Calculated results with some random noise added

Within approximate HSE06, a complex of Mg replacing a Hf atom and substitutional Mg on the Hf sublattice in monoclinic HfO2 [P21/c] (remark: the host may rearrange around Mg_Hf–Mg_Hf(+1); a lower state of Mg_Hf–Mg_Hf(+1) may be missing; the host may rearrange around Mg_Hf(+1)) is found to have a pair binding energy at total charge +1 of 0.41 eV.
Within approximate HSE06, Be on Si's site next to Mg on Si's site in 4H-SiC is found to have a complex binding energy, Be_Si(-1) + Mg_Si(-1) → Be_Si–Mg_Si(-2) of -0.08 eV.